Sr₂₃.₃Al₁₃Si₁₀.₂O₃₃.₇N₁₉.₈ glass / an ML model of a learned potential / density ρ: 3.81 g/cm3
Au₂Ag₁₂Sr₃Ba₃ (010) surface (Cc, #9) / ML-DFT-r2SCAN / workfunction: 3.08 eV
Y₆C₂Bi₃ (001) surface (I4/mmm, #139) / ML-DFT-r2SCAN / surface energy γ: 0.43 J m⁻²
HfO₂(100) (Pca2₁) grown on InGaO₃(112̄0) (P6₃/mmc) / ML-r2SCAN+rVV10 with HSE06 band edges / hole barrier from HfO₂ into InGaO₃: -0.17 eV
Sr2Dy4VSbO11 (P21/c) / ML-DFT-r2SCAN (remark: without LO-TO splitting) / highest phonon wavenumber at q = 0 (without LO–TO splitting): 710 cm-1
YSe(100) (Fm3̄m)/SnSe(100) (Pnma) / ML-r2SCAN+rVV10 (remark: this method failed a lab check) / work of separation W_sep: 0.77 J m⁻²
Zn₂Y₂S₅ (C2/c, #15), S-site Se / an ML model of the study of a defect (r2SCAN, against HSE06's band edges) (remark: further charges may be stable) / defect formation energy at mid-gap under the most favorable growth conditions: 0.21 eV
monolayer SnS2 on Td-MoTe2 / ML-r2SCAN+rVV10 with HSE06 band edges (remark: this method failed a lab check) / electron injection barrier: 0.27 eV
Sr3GdHO4 (I4/mcm), at 300 K / ML-DFT-r2SCAN / k_L (no isotope scattering): 2.83 W/m·K
HfNiBr₆ (112̄0) surface (R3, #146) / ML-r2SCAN+rVV10 / surface energy γ: 0.25 J m⁻²
Rh₉MnZn₂ (P4/mmm, #123) / ML-DFT-r2SCAN / bulk modulus B: 222 GPa
Ag₃Fe₃Ga₅In₈Al₃ (001) surface (Cm, #8) / ML-RPBE / H adsorption energy (RPBE): 0.12 eV
ZrH₂(101) (I4/mmm)/KBr(100) (Fm3̄m) interface / ML-r2SCAN+rVV10 with HSE06 band edges (remark: this method failed a lab check) / electron injection barrier: 1.33 eV
C₈H₈Cd₂N₁₆ (P2₁/c, #14) / ML-r2SCAN+rVV10 / ΔH_f: 0.09 eV/atom
AlBaLiSb₂ (112̄0) surface (P3m1, #156) / ML-DFT-r2SCAN / ionization potential (IP): 3.86 eV
Ga₄Mg₄Sm₃ (010) surface (Immm, #71) / an ML model of the study of adsorption in HSE06 (starting from r2SCAN's structures) / E_ads of CH₃ (HSE06): 0.00 eV
RhFeAs₂ (I4/mmm, #139), neutral Fe vacancy, Fe-rich conditions / ML-DFT-r2SCAN / defect formation energy: 0.12 eV
amorphous Co55Si45 / ML-DFT-r2SCAN (remark: a learned potential made the glass) / formation energy: -0.23 eV/atom
MnBaAs₂O₇ (010) surface (P1̄, #2), from the bulk band edges / ML-r2SCAN+U / ionization potential (IP): 5.94 eV
Al₀.₉Ru₀.₁O₁.₁₃N₀.₂₈ in contact with GaN / ML-r2SCAN with hybrid band edges (remark: a learned potential made the glass; this method failed a lab check) / electron barrier from GaN into Al₀.₉Ru₀.₁O₁.₁₃N₀.₂₈: 1.83 eV
Cd₂Sr₃Li₅ (211) surface (P4/mbm, #127) / ML-DFT-r2SCAN / surface energy γ: 0.51 J m⁻²
Al₃Sc₂Fe₃ (Immm, #71) / ML-DFT-r2SCAN / plasma frequency ω_p: 2.53 eV
monolayer PdS2 on Au(111) / ML-r2SCAN+rVV10 with HSE06 band edges (remark: this method failed a lab check) / electron injection barrier: 0.59 eV
TaNi₂ in contact with Si(111), with Ti segregation / ML-DFT-r2SCAN / γ_int: -0.16 J m⁻²